| Formula | Space group | System | Functional | Formation energy [eV] |
|---|---|---|---|---|
| VNiAl2 | P4/mmm, tetragonal | neutral vacant nickel site (Va(Ni)), Ni-rich growth conditions | ML-r²SCAN | 1.86 |
| PdPt8Al2 | C2/m | neutral Pd vacancy, Pd-rich | ML-r²SCAN | 0.93 |